Formula; Method; Electron barrier [eV]
copper(111)–bixbyite-structured scandium oxide (110) interface; ML-r²SCAN+rVV10 with HSE06 band edges; 2.4
cobalt(0001)–β-NaFeO2-structured magnesium silicon nitride (100) interface; ML-r²SCAN+rVV10 with HSE06 band edges; 3.1
platinum(001)–rock salt-structured sodium chloride (001) interface; ML-r²SCAN+rVV10 with HSE06 band edges; 3.4
RuAl(110) on LaOCl(001) (matlockite structure); ML-r²SCAN+rVV10 with HSE06 band edges; 1.7